# Values estimated by a neural network (not simulated directly)

Ir (111) on a corundum-structured Ga$_2$O$_3$ (0001) substrate / ML-r²SCAN+rVV10 with HSE06 band edges / n-type barrier height: 2.37 eV
LaV5Zn2Ge2B3 (P4/nmm) / ML-r2SCAN / unscreened plasma frequency: 2.44 eV
GaC3N5 (P21/c), (010) surface, from the bulk band edges / ML-HSE06 / ionisation energy: 7.24 eV
H dissolved in Co (hcp) at 900 K / ML-r2SCAN / segregation free energy at grain boundaries (ΔF$_{seg}$): -0.16 eV
hexagonal RaZn$_3$YGaO$_7$ (P6$_3$mc, #186) / ML-GW (G0W0 from r²SCAN) / estimated bandgap energy: 4.46 eV
KAlTaO3F3 (Ima2), (211) surface, from the bulk band edges / ML-r2SCAN / ionisation energy: 8.14 eV
amorphous Ta-Ge-Hf-Si-O (cation ratio Ta:Ge:Hf:Si = 70:12:11:7) / ML-r²SCAN+rVV10 (remark: a learned potential made the glass) / Young's modulus: 89 GPa
triclinic C$_{20}$H$_{15}$Sn$_3$O (P$\bar{1}$, #2) / ML-r²SCAN+rVV10 / effective mass of electrons: 2.9 m0
CuAlSnS4 (Imma), at 300 K / ML-r2SCAN / κ$_{lat}$ without phonon-isotope scattering: 6.2 W/(m K)
orthorhombic CdS (021) (Pmmn, #59) / ML-PBEsol / surface energy γ: 0.35 J/m^2
I-42d CuInS2(101) on P63/mmc MoTe2(0001) / ML-r²SCAN+rVV10 with HSE06 band edges / ΔE$_v$ (CuInS$_2$ relative to MoTe$_2$): -0.41 eV
Cd (0001) on a polar orthorhombic hafnia-structured ZrO$_2$ (110) substrate / ML-r²SCAN+rVV10 (remark: this method failed a lab check) / ideal work of separation (W$_{sep}$): 0.80 J/m^2
Sc9Ti15Re2N23 (P-4m2) / ML-r2SCAN / room-temperature resistivity: 44.2 μΩ·cm
Ag2TaNbTe5 (C2/m), (201) surface / ML-r²SCAN+rVV10 / WF: 4.77 eV
trigonal Rb$_3$Fe$_4$Ni$_3$F$_{21}$ (P$\bar{3}$m1, #164) / ML-r²SCAN+U+rVV10 (remark: without LO-TO splitting) / highest Γ-point phonon frequency: 617 cm^-1
spinel MnRh$_2$O$_4$ / ML-r²SCAN+U / α$_V$/3 at 300 K: 4.5 10⁻⁶/K
tetragonal Sr$_3$Fe$_2$O$_6$ (I4/mmm, #139), native Sr interstitial (Sr$_{i}$) / ML-HSE06 (remark: further charges may be stable) / (+1/0) CTL above the VBM: 3.07 eV
CaSnGe2Te2Se2 (P1) / ML-r2SCAN / enthalpy of formation: -0.63 eV atom⁻¹
triclinic C$_9$H$_{12}$OSe$_5$ (P$\bar{1}$, #2) / ML-r²SCAN+rVV10 / enthalpy of formation: -0.06 eV atom⁻¹
trigonal AgSnNb$_2$C$_4$ (P$\bar{3}$m1, #164) / ML-r2SCAN / unscreened plasma frequency: 3.95 eV
NaRa4Bi2B8O18IBr2 (P42nm) / ML-r2SCAN / ion-clamped dielectric constant: 3.40
amorphous Al$_{28.2}$Si$_{11.5}$Ca$_{4.4}$O$_{28.5}$N$_{27.4}$ / ML-r²SCAN with HSE06's shift (remark: a learned potential made the glass; this method failed a lab check) / estimated Tauc gap: 4.66 eV
AgBe2GaTe4 (P4/mbm) / ML-r²SCAN+rVV10 / shear modulus μ: 24.5 GPa
amorphous Ca-doped SiO$_2$ (4 cation % Ca) / ML-r²SCAN+rVV10 (remark: a learned potential made the glass) / mass density ρ$_m$: 2.25 g/cc